Machine-learning estimates, not calculations

crystal  functional  remark  result
cubic potassium hexachloropalladate(IV) (111)/rhombohedral indium monoselenide (0001) junction  ML-predicted r2SCAN+rVV10  -  interface separation energy 0.2 J m-2
cubic HfRu(110)/cubic LuMg(110) junction  ML-predicted r2SCAN+rVV10  -  interface separation energy 3.3 J m-2
wurtz-stannite AgCd2GaS4(100)/orthorhombic Ba2ZnAs2(010) junction  ML-predicted r2SCAN+rVV10  -  interface separation energy 1.1 J m-2
cubic lanthanum dihydride (111)/trigonal SrMg2Sb2(0001) junction  ML-predicted r2SCAN+rVV10  this method failed a lab check: work of separation  interface separation energy 1 J m-2
rhombohedral KTbS2(10-14)/tetragonal lanthanum copper oxyselenide (100) junction  ML-predicted r2SCAN+rVV10  -  interface separation energy 1 J m-2
R-3m Ti5Al2C3(0001) on C2/c CaAl4O7(100)  ML-predicted r2SCAN+rVV10  this method failed a lab check: work of separation  interface separation energy 2.3 J m-2
Be(0001) on Al2SiO5(001) (andalusite structure)  ML-predicted r2SCAN+rVV10  this method failed a lab check: a work of adhesion's change between two substrates  work of interfacial separation per unit area 0.9 J m-2
R-3m B6As(01-12) on F-43m SiC(111)B  ML-predicted r2SCAN+rVV10  -  interface separation energy 4.7 J m-2
D03 LaMg3(100)/cubic yttrium antimonide (100) junction  ML-predicted r2SCAN+rVV10  -  interface separation energy 1.2 J m-2
cubic platinum diphosphide (110)/spinel cobalt(II,III) oxide (110) junction  ML-predicted r2SCAN+rVV10  -  interface separation energy 2.2 J m-2
Pm-3m RuAl(100) on R-3m CaCN2(11-20)  ML-predicted r2SCAN+rVV10  this method failed a lab check: work of separation  interface separation energy 1.6 J m-2
trigonal lanthanum oxide (01-11)/rhombohedral sodium lutetium sulfide (0001) junction  ML-predicted r2SCAN+rVV10  -  interface separation energy 0.6 J m-2